Machine-learning estimates, not calculations

| formula | symmetry | system | functional | remark | result |
|---|---|---|---|---|---|
| wurtzite zinc oxide | - | diffusion of the Te(O)-V(O) complex, +2 charge state | ML-predicted r2SCAN | - | migration barrier 2.08 eV |
| monoclinic zirconia | - | (Cl(O) + Cu(Zr)) complex | ML-predicted HSE06 | - | Eb (isolated defects minus complex) for EF at midgap 1.98 eV |
| 4H-silicon carbide | - | (P(Si) + S(Si)) complex | surrogate HSE06 | - | Eb (isolated defects minus complex) for (P(Si)-S(Si))⁺² formed from P(Si)⁺¹ + S(Si)⁺¹ -0.28 eV |
| α-quartz silica | P3_221, #154 | (Nb(Si) + Re(Si)) complex | surrogate HSE06 | - | Eb (isolated defects minus complex) for (Nb(Si)-Re(Si))⁺³ formed from Nb(Si)⁺¹ + Re(Si)⁺² -1.33 eV |
| w-aluminum nitride | - | (C(Al) + Fe(Al)) complex | surrogate HSE06 | shallow levels aren't counted | trap level Et − Ev (-4/-3) 5.4 eV |
| zinc-blende indium phosphide | F-43m, #216 | (Mo(In) + Y(In)) complex | surrogate HSE06 | - | Eb (isolated defects minus complex) for (Mo(In)-Y(In))⁺³ formed from Mo(In)⁺³ + Y(In)⁰ -0.05 eV |
| TiO2 | I41/amd | Ge migration by the interstitial mechanism, anatase, charge +2 | ML-HSE06 | - | migration barrier 1.12 eV |
| α-gallium nitride | - | (Mn(Ga) + Zn(Ga)) complex | ML-estimated HSE06 | - | Eb (isolated defects minus complex) for (Mn(Ga)-Zn(Ga))⁻¹ formed from Mn(Ga)⁰ + Zn(Ga)⁻¹ 0.2 eV |
| baddeleyite-type hafnium oxide | - | (Ag(Hf) + Na(i)) complex | ML-estimated HSE06 | shallow levels aren't counted | trap level Et − Ev (-2/-1) 1.7 eV |
| tetragonal tin monoxide | - | diffusion of the Si(O)-V(O) complex, +2 charge state | surrogate r2SCAN | - | migration barrier 1.66 eV |
| wurtzite beryllium oxide | - | (F(O) + Cl(i)) complex | ML-predicted HSE06 | - | Eb (isolated defects minus complex) for (F(O)-Cl(i))⁻² formed from F(O)⁻¹ + Cl(i)⁻¹ 2.14 eV |
| bixbyite yttrium oxide | - | (As(O) + Be(Y)) complex | ML-predicted HSE06 | - | Eb (isolated defects minus complex) for EF at midgap 1.65 eV |
| zinc-blende SiGe | F-43m | O on Si's site next to Sn on Ge's site, an ordered alloy | estimated HSE06 | - | Eb (isolated defects minus complex) for (O(Si)-Sn(Ge))⁰ formed from O(Si)⁰ + Sn(Ge)⁰ 0.73 eV |
| zircon-type hafnium silicate | - | (Fe(Hf) + Si(Hf)) complex | surrogate HSE06 | - | Eb (isolated defects minus complex) for neutral pair from neutral constituents 0.25 eV |
| α-Al2O3 | R-3c | W on Al's site next to interstitial Cr | ML-HSE06 | - | Eb (isolated defects minus complex) for (W(Al)-Cr(i))⁺⁴ formed from W(Al)⁺² + Cr(i)⁺² -1.23 eV |
| GaAs | F-43m | F migration by the vacancy mechanism, zinc-blende, on As's site, paired with a vacancy of As, charge +3 | ML-predicted r2SCAN | - | migration barrier 2.27 eV |